crystal & theory & remark & valence band step from the substrate to the film [eV] \\
\hline
AlSb(110) covered by AlGaN2(100) [wurtzite (11-20)] & ML-r²SCAN+rVV10 with HSE06 band edges & - & -2.0 \\
Se(10-10) covered by BeO(10-10) & ML-r²SCAN+rVV10 with HSE06 band edges & - & -3.0 \\
P42/mnm MnO2(100) on Pnma GdScO3(100) & ML-r²SCAN+rVV10 with HSE06 band edges & 4f levels left out & 0.8 \\
R-3m La2GeI2(0001) on R-3c LaAlO3(0001) & ML-r²SCAN+rVV10 with HSE06 band edges & - & 2.1 \\
C2/m SrBi2O4(100) on Cmc21 Ag2GeS3(100) & ML-r²SCAN+rVV10 with HSE06 band edges & - & -0.2 \\
C2/m As2Te3(100) on Fm-3m RbI(100) & ML-r²SCAN+rVV10 with HSE06 band edges & - & 1.3 \\
monoclinic BiVO4(010) covered by tetragonal HfO2(001) & ML-r²SCAN+rVV10 with HSE06 band edges & - & -0.9 \\
P21/m ZrSe3(001) on Fm-3m MgSe(100) & ML-r²SCAN+rVV10 with HSE06 band edges & - & -0.5 \\
cubic LaAlO3(100) covered by BiCuS2(001) & ML-r²SCAN+rVV10 with HSE06 band edges & - & 1.3 \\
CuInS2(110) covered by rhombohedral CuAlO2(01-12) & ML-r²SCAN+rVV10 with HSE06 band edges & - & -0.7 \\
I4/mmm SnF4(001) on Pnma Ca2Ge(001) & ML-r²SCAN+rVV10 with HSE06 band edges & - & -5.4 \\
I-4 ZnGa2Te4(100) on Ia-3 Ho2O3(110) & ML-r²SCAN+rVV10 with HSE06 band edges & 4f levels left out & 0.9 \\